Surrogate-model predictions

Fm-3m Cu(100) on I4/mmm Y2BiO2(001) by ML-r²SCAN+rVV10 => work of separation 2.62 J m⁻²
Be(0001) bonded to MgCO3(10−14) by ML-r²SCAN+rVV10 (remark: this method failed a lab check: a work of adhesion's change between two substrates) => work of separation 0.38 J m⁻²
Pnnm PtGe2(101) on Fm-3m TbAs(100) by ML-r²SCAN+rVV10 => work of separation 1.35 J m⁻²
NbAs(101) deposited on YSF(0001) by ML-r²SCAN+rVV10 (remark: this method failed a lab check: work of separation) => work of separation 1 J m⁻²
InGaO3(10-10) deposited on Ta3N5(001) by ML-r²SCAN+rVV10 => work of separation 1.28 J m⁻²
Ru(0001) deposited on Hf3Si2(110) by ML-r²SCAN+rVV10 => work of separation 5.27 J m⁻²
Pt3Si(11-1) deposited on TaSi2(10-10) by ML-r²SCAN+rVV10 => work of separation 3.9 J m⁻²
TiB2(10-12) deposited on SiSe2(010) by ML-r²SCAN+rVV10 (remark: this method failed a lab check: work of separation) => work of separation 2.18 J m⁻²
NbGe2(10-10) deposited on Li2S(110) by ML-r²SCAN+rVV10 (remark: this method failed a lab check: work of separation) => work of separation 0.94 J m⁻²
Pt2Ge(10-10) deposited on HfC(100) by ML-r²SCAN+rVV10 => work of separation 2.92 J m⁻²
AlP(110) deposited on CaS(100) by ML-r²SCAN+rVV10 => work of separation 0.4 J m⁻²
Co2MnAl(100) deposited on Ni3N(0001) by ML-r²SCAN+rVV10 => work of separation 4.62 J m⁻²
CuAu(101) bonded to MgF2(110) by ML-r²SCAN+rVV10 (remark: this method failed a lab check: a work of adhesion's change between two substrates) => work of separation 0.56 J m⁻²
Ir(001) bonded to ZrSiO4(101) by ML-r²SCAN+rVV10 (remark: this method failed a lab check: a work of adhesion's change between two substrates) => work of separation 1.6 J m⁻²
Fd-3m LaRh2(100) on Fd-3m SrPd2(110) by ML-r²SCAN+rVV10 => work of separation 2.52 J m⁻²
Mo5Ge3(110) deposited on YbPd(111) by ML-r²SCAN+rVV10 => work of separation 3.14 J m⁻²
Cu2CdSnTe4(001) deposited on AgLaOS(001) by ML-r²SCAN+rVV10 => work of separation 0.91 J m⁻²
Fm-3m Cu(111) on Pm-3m PrHg(110) by ML-r²SCAN+rVV10 => work of separation 2.4 J m⁻²
Zr3O(10-11) deposited on Pd(100) by ML-r²SCAN+rVV10 => work of separation 4.75 J m⁻²
Ta2C(0001) deposited on LaCd(111) by ML-r²SCAN+rVV10 => work of separation 2.8 J m⁻²
CaCd2Sb2(0001) deposited on InSb(111)A by ML-r²SCAN+rVV10 => work of separation 0.76 J m⁻²
MnIr(112) deposited on Gd2BiO2(001) by ML-r²SCAN+rVV10 => work of separation 3.09 J m⁻²
BeO(11-20) deposited on MgH2(100) by ML-r²SCAN+rVV10 => work of separation 0.59 J m⁻²
hexagonal NbN(10-12) deposited on TbTe(100) by ML-r²SCAN+rVV10 => work of separation 2.46 J m⁻²
TaN(11-20) (P-6m2) deposited on Ba5Ta4O15(0001) by ML-r²SCAN+rVV10 (remark: this method failed a lab check: work of separation) => work of separation 2.03 J m⁻²
Nb5Se4(110) deposited on Sn(110) by ML-r²SCAN+rVV10 => work of separation 0.88 J m⁻²
I-4 Zr3Te(100) on Fm-3m Ag(100) by ML-r²SCAN+rVV10 => work of separation 2.03 J m⁻²
F-43m AgI(110) on I4/mmm Sm2O2Te(102) by ML-r²SCAN+rVV10 => work of separation 0.47 J m⁻²
La(001) bonded to HfSiO4(101) by ML-r²SCAN+rVV10 (remark: this method failed a lab check: a work of adhesion's change between two substrates) => work of separation 1.83 J m⁻²
Sb(0001) bonded to polar orthorhombic hafnia-structured HfO2(100) by ML-r²SCAN+rVV10 (remark: this method failed a lab check: a work of adhesion's change between two substrates) => work of separation 0.36 J m⁻²
P4132 Nb3Al2C(100) on Pa-3 MgTe2(100) by ML-r²SCAN+rVV10 (remark: this method failed a lab check: work of separation) => work of separation 1.97 J m⁻²
Zr5Ge3(0001) deposited on Nb2GaC(0001) by ML-r²SCAN+rVV10 => work of separation 4.12 J m⁻²